Surrogate-model predictions

ML-HSE06 run on zinc-blende GaP (space group F-43m), 1NN complex of Ge occupying one Ga site with the C-on-Ga substitution finished: fixed-charge binding energy for C_Ga(+1) + Ge_Ga(+1) → C_Ga–Ge_Ga(+2) = -0.27 eV
surrogate HSE06 run on BN (space group F-43m), nearest-neighbor pair of Si in place of one B atom and Cd on the B site finished: binding energy (Fermi level at the valence band's top) = -0.13 eV
surrogate HSE06 run on HfSiO4 (space group I41/amd), single Ag atom replacing Si as a nearest neighbour of Al occupying one Hf site (remark: shallow levels aren't counted) finished: -3/-4 level, VBM-referenced = 3.52 eV
surrogate HSE06 run on bulk 2H-MoS2, 1NN complex of a single Ag atom replacing Mo with a single O interstitial finished: binding energy of the pair in charge state -1 = 0.27 eV
estimated r2SCAN run on Sc2O3, Co(i) in charge state +3, bixbyite finished: migration barrier = 2.06 eV
ML-estimated HSE06 run on silicon, interstitial H next to interstitial Li finished: binding energy (positive if they attract) (between neutral defects) = 1.59 eV
ML-predicted HSE06 run on diamond-cubic Ge, single S atom replacing Ge adjacent to the Cr interstitial (remark: shallow levels aren't counted) finished: transition level for +1/0 relative to the VBM = 0.59 eV
ML-estimated HSE06 run on HfO2 (space group Pca21), B on Hf's site next to Lu on Hf's site finished: binding energy (Fermi level at the host's own trapped hole's level) = 0.98 eV
estimated r2SCAN run on 3C-SiC, interstitial In, q = +1 finished: energy barrier for diffusion (excluding formation) = 2.04 eV
estimated HSE06 run on Hf0.5Zr0.5O2 in hafnia's polar orthorhombic form, with Hf and Zr in alternate (001) planes, H at an interstitial site with Be on the Hf sublattice as its nearest neighbour (remark: shallow levels aren't counted) finished: thermodynamic charge transition level (+2/+1) from the valence band = 0.62 eV
ML-predicted HSE06 run on B1 MgO, Cl_O-Mn_Mg pair finished: binding energy (positive if they attract) (Cl_O(+1) + Mn_Mg(+1) → Cl_O–Mn_Mg(+2)) = -0.15 eV
ML-HSE06 run on monoclinic ZrO2 (space group P21/c), missing zirconium atom beside rhenium on the zirconium site (remark: shallow levels aren't counted) finished: position of the +3/+2 level above the VBM = 1.02 eV